According to ML-DFT-HSE06, monoclinic SrCa₂SnSe₄ (space group P2/m) has an ε∞ of 6.41. At the ML-r²SCAN and r²SCAN+rVV10 level, tetragonal Tl₂InAlTe₄ (space group P4/nbm) shows a total (electronic + ionic) dielectric constant of 26.9. According to ML-r²SCAN+rVV10, the Ir(001)/HfC(001) interface (remark: this method failed a lab check) has a work of separation of 3.89 J/m2. At the ML-r²SCAN+rVV10 level, amorphous Al55B45 oxynitride with 32% N (remark: a learned potential made the glass) shows a Young's modulus of 136 GPa. At the ML-DFT-r2SCAN level, orthorhombic Ca₂Ni₃Ga₄ (space group Fmmm) shows a predicted energy gap of 0.00 eV. According to ML-DFT-r2SCAN, the (111) surface of Mo5H6 (space group Cmmm) has a specific surface energy of 1.51 J/m2. At the ML-DFT-r2SCAN level, monoclinic ScZrZnAl (space group Pm) shows a formation energy from the elements of -0.40 eV per atom. At the ML-DFT-r2SCAN level, Ni9Al (space group P4/nmm) shows a predicted energy gap of 0.00 eV.